A fitted model's guesses for known or invented materials:

Calculations on Mg9ZnAu8Sn9 (I-4m2) with ML-DFT-r2SCAN yield a formation energy per atom of -0.41 eV per atom. Calculations on TbIBr2 (C2/m) with ML-rev-vdW-DF2 yield a formation energy per atom of -1.73 eV per atom. Calculations on orthorhombic Cu$_4$InNi$_3$Pt$_2$Ti$_6$ (Pmmm) with ML-DFT-r2SCAN yield a formation energy per atom of -0.41 eV per atom. Calculations on tetragonal Rh$_2$Sr$_5$V (I4/mmm) with ML-DFT-r2SCAN yield a formation energy per atom of -0.08 eV per atom. Calculations on rhombohedral C$_8$Sb$_2$Zr$_9$ (R-3m) with ML-DFT-r2SCAN yield a formation energy per atom of -0.94 eV per atom. With ML-r²SCAN+rVV10, we obtain for rhombohedral Br$_8$CdK$_3$Na$_3$ (R-3m) a formation energy per atom of -1.71 eV per atom. Calculations on Bi2PAu4S (P4mm) with ML-DFT-r2SCAN yield a formation energy per atom of 0.02 eV per atom. Calculations on tetragonal AuH$_3$NbTi$_2$ (I4/mmm) with ML-DFT-r2SCAN yield a formation energy per atom of -0.40 eV per atom. With ML-DFT-r2SCAN, we obtain for monoclinic PPtTm$_2$ (P2$_1$/m) a formation energy per atom of -1.53 eV per atom. With ML-DFT-r2SCAN, we obtain for trigonal ORaZn (P3m1) a formation energy per atom of -1.55 eV per atom. With ML-r²SCAN+rVV10, we obtain for trigonal BaCa$_{14}$Se$_{23}$Sr$_7$ (P-3m1) a formation energy per atom of -2.31 eV per atom. Calculations on monoclinic C$_7$H$_5$I$_2$O$_2$Re (C2/m) with ML-DFT-HSE06 yield a formation energy per atom of -0.18 eV per atom.